ML-r²SCAN gives Mn3V3Ni6Ir2Rh2 (Immm) a largest intraband plasma frequency of 3.14 eV.
ML-r²SCAN gives AgPd$_{4}$La$_{2}$Sb$_{3}$ (#115) a largest intraband plasma frequency of 3.84 eV.
ML-r²SCAN predicts that MoSn$_{3}$Ga$_{18}$In$_{20}$ (#10) has a largest intraband plasma frequency of 5.66 eV.
ML-r²SCAN predicts that Al$_{2}$ScYSiGe (#5) has a largest intraband plasma frequency of 4.16 eV.
ML-r²SCAN predicts that ErRuGa (Pnma) has a largest intraband plasma frequency of 3.91 eV.
ML-r²SCAN predicts that Ca4Mg3 (R-3m) has a largest intraband plasma frequency of 3.86 eV.
ML-r²SCAN predicts that Pt$_{2}$HgCo$_{2}$Cd (#189) has a largest intraband plasma frequency of 5.14 eV.
ML-r²SCAN gives Pd$_{2}$ScCaGe$_{2}$ (#5) a largest intraband plasma frequency of 4.22 eV.
ML-r²SCAN gives Zr6W2Ru (Immm) a largest intraband plasma frequency of 2.95 eV.
ML-r²SCAN gives Au$_{4}$AlTa (#123) a largest intraband plasma frequency of 6.78 eV.
ML-r²SCAN gives Cu5ZnAl4 (P4/mmm) a largest intraband plasma frequency of 7.20 eV.
ML-r²SCAN predicts that Fe$_{2}$TaPd (#123) has a largest intraband plasma frequency of 4.50 eV.
ML-r²SCAN+rVV10 predicts that ordered HfTe$_{1.5}$Se$_{0.5}$ (#164) has a largest intraband plasma frequency of 0.76 eV.
ML-r²SCAN gives Ir$_{2}$Co$_{6}$Ga$_{9}$Al$_{8}$Mn$_{2}$ (#35) a largest intraband plasma frequency of 3.04 eV.
ML-r²SCAN gives LaZn6Al2 (Immm) a largest intraband plasma frequency of 5.35 eV.
ML-r²SCAN gives Ca3LaSi8Ni6Ru2 (P21/m) a largest intraband plasma frequency of 3.76 eV.
ML-r²SCAN predicts that ErPdSn (P-62m) has a largest intraband plasma frequency of 4.34 eV.
ML-r²SCAN gives Ga$_{2}$Al$_{3}$P (#65) a largest intraband plasma frequency of 8.54 eV.
ML-r²SCAN predicts that Bi$_{4}$B$_{2}$InS (#187) has a largest intraband plasma frequency of 6.28 eV.
ML-r²SCAN gives Sr2LaIn (P4mm) a largest intraband plasma frequency of 2.26 eV.
ML-r²SCAN gives Sn$_{5}$As$_{5}$Ir$_{6}$Ru$_{2}$W$_{6}$ (#156) a largest intraband plasma frequency of 2.80 eV.
ML-r²SCAN predicts that Au$_{3}$Cu$_{7}$In$_{8}$Zn$_{2}$ (#71) has a largest intraband plasma frequency of 6.85 eV.
ML-r²SCAN predicts that Au$_{4}$Ga$_{6}$Al$_{10}$Sc$_{11}$ (#6) has a largest intraband plasma frequency of 2.58 eV.
ML-r²SCAN predicts that Pd$_{5}$GaSi (#123) has a largest intraband plasma frequency of 5.25 eV.